# Properties predicted by machine learning for materials that may not exist (not calculations)

| crystal | space group | theory | result |
|---|---|---|---|
| Mn7Be5O12 | P-3m1, No. 164 | ML-r²SCAN | electronic dielectric permittivity εel (r2SCAN meta-GGA) 4.00 |
| Zr2Ni2GaAs | I-42d | ML-r²SCAN | high-frequency relative permittivity 20.2 |
| Nd3PS3 | R3c, No. 161 | ML-r²SCAN | high-frequency relative permittivity 9.5 |
| xenotime TmPO4 | - | ML-HSE06 | high-frequency relative permittivity 3.01 |
| SrLaMnSnO6 | Cm | ML-HSE06 | high-frequency relative permittivity 4.49 |
| LiGaO2 | Pna21, No. 33 | ML-r²SCAN | electronic dielectric permittivity εel (r2SCAN meta-GGA) 3.12 |
| Sr3YCr2O8 | P1 | ML-HSE06 | high-frequency relative permittivity 4.73 |
| FeVO4 | P2/c | ML-r2SCAN+U and HSE06 | high-frequency relative permittivity 7.09 |
| KNbOBr2Cl2 | C2 | ML-r²SCAN | electronic dielectric permittivity εel (r2SCAN meta-GGA) 3.66 |
| C12H10Br2KN2O4 | P-1, No. 2 | ML-HSE06 | high-frequency relative permittivity 2.96 |
| V2Si4O11 | P-1 | ML-r2SCAN+U and HSE06 | high-frequency relative permittivity 2.96 |
| BVO4 | I-4 | ML-r²SCAN | electronic dielectric permittivity εel (r2SCAN meta-GGA) 3.40 |